crystal & symmetry & system & theory & Tr(κ_L)/3 of the isotopically pure material at 300 K (BTE, r2SCAN functional) [W/(m K)] \\
\hline
In₂Ga₂V₂O₁₁ & P321 & temperature: 300 & ML-r2SCAN & 3.03 \\